Predictions of a model fitted to DFT (not first-principles results):

germanium indium silicon oxide glass (In/(Ge+In+Si) = 0.35, Si/(Ge+In+Si) = 0.28) | ML-r²SCAN+rVV10 (remark: a learned potential made the glass) | Young's modulus 75 GPa
Ge2In2Te3S [P21, no. 4] | ML-r²SCAN and r²SCAN+rVV10 | electronic permittivity 12.6
K3Sb3O6(AsO4)2 [P21/c] | ML-DFT-r2SCAN | hole mass 12.9 m_e
Ti2AlN(0001) (P63/mmc)/BaMg2Bi2(10-11) (P-3m1) interface | ML-r²SCAN+rVV10 (remark: this method failed a lab check) | work of separation 1.77 J/m²
K6LuAsP2 [Ibam, no. 72] | ML-r²SCAN+rVV10 | electron effective mass 0.31 m_e
KGdPdO3 [C2/m], K migration by the vacancy mechanism, charge: 2, path: the easiest | ML-r²SCAN on a learned potential's paths | migration barrier 0.76 eV
NiTi7O16 [I-4m2, no. 119] | ML-DFT-r2SCAN | shear modulus 61 GPa
(001) Fe2CoAl surface [P4/nmm, no. 129] | ML-DFT-r2SCAN | surface energy 2.17 J/m2